Machine-learning estimates, not calculations

surrogate HSE06 run on 2H-AlN, complex of Mg at an Al site and a Sc atom occupying an Al site finished: binding energy (positive if they attract) (Mg_Al(0) + Sc_Al(0) → Mg_Al–Sc_Al(0)) = 0.04 eV
ML-estimated HSE06 run on 4H-SiC, single C atom replacing Si and an extra Cu atom between lattice sites on neighbouring sites finished: binding energy (positive if they attract) (C_Si(0) + Cu_i(-1) → C_Si–Cu_i(-1)) = 1.47 eV
estimated HSE06 run on argutite (GeO2), substitutional Sn on the Ge site immediately neighbouring a single Li interstitial finished: E_B (neutral) = 0.03 eV
ML-HSE06 run on θ-Al2O3, first-neighbour pair formed by Ga on the Al sublattice and Fe substituting for Al finished: pair binding energy for a Fermi level at the valence band's top = -0.08 eV
ML-estimated HSE06 run on bulk 2H-MoS2, one Sb atom in place of a host Mo atom next to Si on the S sublattice finished: binding energy (positive if they attract) (Sb_Mo(-1) + Si_S(0) + h⁺ → Sb_Mo–Si_S(0)) = 0.58 eV
ML-estimated HSE06 run on beta-Ga2O3, single Sb atom replacing Ga and Li at an interstitial site on neighbouring sites finished: binding energy with the Fermi level at mid-gap = -0.68 eV
surrogate HSE06 run on α-quartz SiO2, nearest-neighbour pair of S on the O sublattice and P on the Si sublattice finished: pair binding energy for a Fermi level at the conduction band's bottom = 1.2 eV
ML-HSE06 run on β-Si3N4 (P63/m), As-on-Si substitution adjacent to the N vacancy finished: fixed-charge binding energy for As_Si(+1) + v_N(+1) → As_Si–v_N(+2) = 0.58 eV
ML-estimated HSE06 run on cubic Y2O3 (Ia-3), 1NN complex of substitutional F on the O site with substitutional P on the Y site finished: binding energy for F_O(+1) + P_Y(+2) → F_O–P_Y(+3) = 0.15 eV
ML-estimated HSE06 run on Si-I, 1NN complex of an interstitial Mn atom with Te on the Si sublattice finished: binding energy (positive if they attract) (between neutral defects) = 0.8 eV
ML-HSE06 run on Cu2O (Pn-3m), complex of a B_Cu substitution and gallium at a copper site finished: pair binding energy (B_Cu(+1) + Ga_Cu(0) → B_Cu–Ga_Cu(+1)) = 0.32 eV
estimated HSE06 run on HfZrO4 (Pc), Ta_Zr-W_Hf complex, an ordered alloy finished: binding energy (positive if they attract) (Ta_Zr(0) + W_Hf(-1) → Ta_Zr–W_Hf(-1)) = 0.39 eV